Approximate values from a learned model (not calculations)

CdBeTe2 (I-42d, No. 122), native cadmium interstitial by ML-HSE06 (remark: further charges may be stable) → transition level ε(+1/0) measured from the VBM 1.6 eV
Be in Al at 550 K by ML-r2SCAN → grain boundary segregation free energy -0.4 eV